Rough figures, taken from calculations and perturbed at random

Crystal, System, Method, Remark, "E_b (Fermi level at the conduction band minimum, energy cost of separating the pair) [eV]"
h-BN, Be–Si defect pair (Be_B–Si_B), approximate HSE06, Be_B–Si_B(-2) may not be converged, 0.27
bixbyite In2O3, C–Zr defect pair (C_O–Zr_In), approximate HSE06, -, -0.21